Estimates, from a fitted model

Columns: ML-estimated highest phonon frequency [cm^-1]; ML-estimated atomic volume [Å³]; ML-estimated melting point [K]; ML-estimated shear modulus G [GPa]; ML-estimated energy of formation [eV/at.]
K2PbBr4 (potassium lead bromide) (P4/mmm, no. 123): 140 36.0 771 7.4 -1.53
In1.92Al0.08O3 (indium aluminum oxide): 680 12.74 2018 66 -1.96
K2PtMn2: 280 28.7 1084 12.0 -0.14
RbY3Ag3BTe8: 390 29.4 1203 16.4 -0.90
Pnma NaCdP: 250 21.5 1139 25.7 -0.45
Rb2Zr2Ge2O9: 890 15.36 1744 46.7 -2.77
Li3Ge4 (lithium germanide): 370 17.64 815 31.8 -0.24
P63/mmc PbVSe3: 300 23.2 1153 18.2 -0.64
GaSiSe: 440 22.9 1201 24.3 -0.59
TmAsSe4: 280 25.6 1062 18.0 -0.87
AuON: 1400 16.01 551 12.9 0.25
TlScO2 (thallium scandium oxide): 560 14.96 1668 44.6 -2.63
La2Li0.2Cu0.8O4 (lanthanum lithium copper oxide): 660 13.73 1961 61 -3.01
Cd3TeSe3Cl: 250 28.1 966 12.9 -0.63
NiGd2F8 (nickel gadolinium fluoride) (P4/mcc, no. 124): 560 12.83 1393 41.4 -3.74
Hf-Bi-Pt compound HfBiPt: 170 21.3 1702 44.6 -0.72
P-3m1 RbKRhC2: 1800 25.0 1131 14.9 -0.03
MnSb6 (manganese antimonide): 180 27.5 740 25.1 -0.06
CsNiH3 (cesium nickel hydride): 1500 15.81 697 10.5 -0.20
Ba2NiSO6 (R-3m, no. 166): 1100 13.86 1684 40.0 -2.38
La-Mg-Ag compound LaMg4.96Ag0.04: 280 26.2 950 19.9 -0.11
Rb9Si3I3Br4O19: 980 20.6 837 11.9 -1.75
FeMoPO7 (P-1, no. 2): 1200 13.47 1193 31.1 -2.07
BaMo2O4 (barium molybdenum oxide): 630 13.86 1915 43.3 -2.35